Learned estimates of DFT results:

Q: What does ML-r2SCAN+rVV10 give for a CdZnTe2(112) [zincblende (110)]/terbium nitride (100) junction (remark: this method failed a lab check)?
A: The work of separation (WoS) is 0.55 J m-2.

Q: What does ML-r2SCAN+rVV10 give for P63/mmc Ru(0001) on Pm-3m SrTiO3(110) (remark: this method failed a lab check)?
A: The work of separation (WoS) is 1.47 J m-2.

Q: What does ML-r2SCAN+rVV10 give for P4/nmm BiOF(001) on I41/a BaAu2O4(100) (remark: this method failed a lab check)?
A: The work of separation (WoS) is 1.01 J m-2.

Q: What does ML-r2SCAN+rVV10 give for an AlB2-type yttrium disilicide (10-10)/Pd3Te2(010) junction (remark: this method failed a lab check)?
A: The work of separation (WoS) is 2.43 J m-2.

Task: estimate the ML-r2SCAN+rVV10 result for Cmcm TlI(001) on Cmc21 Si2N2O(100), fit 4 (remark: this method failed a lab check).
Answer: work of separation (WoS) 1.52 J m-2

Q: What does ML-r2SCAN+rVV10 give for a zirconium monosulfide (001)/cadmium chloride (0001) junction (remark: this method failed a lab check)?
A: The work of separation (WoS) is 0.30 J m-2.

Task: estimate the ML-r2SCAN+rVV10 result for a rubidium auride oxide (110)/niobium-tin(110) junction (remark: this method failed a lab check).
Answer: work of separation (WoS) 1.83 J m-2

Task: estimate the ML-r2SCAN+rVV10 result for a molybdenum(100)/calcium sulfide (100) junction (remark: this method failed a lab check).
Answer: work of separation (WoS) 1.36 J m-2

Task: estimate the ML-r2SCAN+rVV10 result for P42/nmc ZrO2(001) on Pna21 ZnCl2(010) (remark: this method failed a lab check).
Answer: work of separation (WoS) 0.92 J m-2

Task: estimate the ML-r2SCAN+rVV10 result for a silver metagermanate (001)/lanthanum vanadate (001) junction (remark: this method failed a lab check).
Answer: work of separation (WoS) 1.27 J m-2

Task: estimate the ML-r2SCAN+rVV10 result for a rubidium selenide (111)/aluminum nitride (11-20) junction (remark: this method failed a lab check).
Answer: work of separation (WoS) 0.38 J m-2

Q: What does ML-r2SCAN+rVV10 give for a ruthenium diantimonide (110)/BaAg5(11-21) junction (remark: this method failed a lab check)?
A: The work of separation (WoS) is 1.50 J m-2.

Q: What does ML-r2SCAN+rVV10 give for a cesium tellurium chloride (110)/SrPd5(10-10) junction (remark: this method failed a lab check)?
A: The work of separation (WoS) is 1.10 J m-2.

Task: estimate the ML-r2SCAN+rVV10 result for a tantalum nitride (10-10) (P-62m)/RbLaO2(0001) junction, fit 2 (remark: this method failed a lab check).
Answer: work of separation (WoS) 0.50 J m-2

Task: estimate the ML-r2SCAN+rVV10 result for P63/mmc WS2(0001) on Pnma GeS(100) (remark: this method failed a lab check).
Answer: work of separation (WoS) 0.35 J m-2

Q: What does ML-r2SCAN+rVV10 give for I-42d ZnSiAs2(110) on Pm-3m ScPt3(100), fit 3 (remark: this method failed a lab check)?
A: The work of separation (WoS) is 2.80 J m-2.

Task: estimate the ML-r2SCAN+rVV10 result for a magnesium(0001)/cadmium fluoride (111) junction (remark: this method failed a lab check).
Answer: work of separation (WoS) 1.35 J m-2

Q: What does ML-r2SCAN+rVV10 give for a Sm2O2Se(01-11)/gadolinium aluminate (100) junction, fit 3 (remark: this method failed a lab check)?
A: The work of separation (WoS) is 1.20 J m-2.

Q: What does ML-r2SCAN+rVV10 give for a calcium orthostannate (101)/boron phosphide (110) junction (remark: this method failed a lab check)?
A: The work of separation (WoS) is 1.39 J m-2.

Q: What does ML-r2SCAN+rVV10 give for Fm-3m LiF(100) on I4/mcm SrS2(112) (remark: this method failed a lab check)?
A: The work of separation (WoS) is 0.44 J m-2.

Task: estimate the ML-r2SCAN+rVV10 result for a cubic tantalum nitride (100)/strontium orthotitanate (001) junction (remark: this method failed a lab check).
Answer: work of separation (WoS) 1.21 J m-2

Task: estimate the ML-r2SCAN+rVV10 result for an actinium dihydride (111)/Ti5Te4(110) junction (remark: this method failed a lab check).
Answer: work of separation (WoS) 0.97 J m-2

Q: What does ML-r2SCAN+rVV10 give for a ruthenium(10-11)/copper tungsten sulfide (001) junction (remark: this method failed a lab check)?
A: The work of separation (WoS) is 1.94 J m-2.

Q: What does ML-r2SCAN+rVV10 give for a vanadium diboride (10-11)/arsenic triselenide (010) junction, fit 2 (remark: this method failed a lab check)?
A: The work of separation (WoS) is 0.82 J m-2.

Task: estimate the ML-r2SCAN+rVV10 result for a hafnium nitride (100)/PbTi3O7(001) junction (remark: this method failed a lab check).
Answer: work of separation (WoS) 2.25 J m-2

Task: estimate the ML-r2SCAN+rVV10 result for a scandium digermanide (010)/tantalum iridium telluride (001) junction (remark: this method failed a lab check).
Answer: work of separation (WoS) 0.96 J m-2

Q: What does ML-r2SCAN+rVV10 give for Pca21 CoAsS(010) on P63mc ZnS(10-10) [4H polytype] (remark: this method failed a lab check)?
A: The work of separation (WoS) is 0.71 J m-2.

Q: What does ML-r2SCAN+rVV10 give for R-3m TlBiS2(10-14) on I4/mcm AgAuF4(100) (remark: this method failed a lab check)?
A: The work of separation (WoS) is 0.86 J m-2.

Task: estimate the ML-r2SCAN+rVV10 result for Pnma Ru2Si(001) on P-3m1 Ba3MgNb2O9(0001) (remark: this method failed a lab check).
Answer: work of separation (WoS) 1.13 J m-2

Q: What does ML-r2SCAN+rVV10 give for Fm-3m ZrB12(111) on Fm-3m CaF2(111) (remark: this method failed a lab check)?
A: The work of separation (WoS) is 0.70 J m-2.

Task: estimate the ML-r2SCAN+rVV10 result for P4/nmm BaHfN2(001) on Fm-3m NdS(100), fit 2 (remark: this method failed a lab check).
Answer: work of separation (WoS) 0.73 J m-2

Task: estimate the ML-r2SCAN+rVV10 result for a tetragonal yttrium disilicide (001)/gallium arsenide (111)B junction (remark: this method failed a lab check).
Answer: work of separation (WoS) 1.73 J m-2